Estimated by a model fitted to DFT

RbHoSe2(11-20) [R-3m]/SrHCl(001) [P4/nmm] interface / estimated r2SCAN+rVV10 / work of separation per unit area 0.37 J m-2
YSi2(001) [I41/amd]/Gd2BiO2(001) [I4/mmm] interface / estimated r2SCAN+rVV10 / work of separation per unit area 2.34 J m-2
ZnGeN2(100) [Pna21]/HgCdO2(100) [C2/m] interface / estimated r2SCAN+rVV10 / work of separation per unit area 1.38 J m-2
Cmcm AgCuS(010) on P2/c InTaO4(010) / estimated r2SCAN+rVV10 / work of separation per unit area 0.72 J m-2
P-1 Mg2V2O7(001) on P42/mnm MgF2(100) / estimated r2SCAN+rVV10 / work of separation per unit area 0.82 J m-2
I4/mcm Ta2Ni(101) on P63/mmc Sm(0001) / estimated r2SCAN+rVV10 / work of separation per unit area 3.38 J m-2
Po(100) [Pm-3m]/Mg(0001) [P63/mmc] interface / estimated r2SCAN+rVV10 / work of separation per unit area 0.9 J m-2
P-3m1 Co2AlSi2(0001) on P-421m BaS3(101) / estimated r2SCAN+rVV10 (remark: this method failed a lab check: work of separation) / work of separation per unit area 1.07 J m-2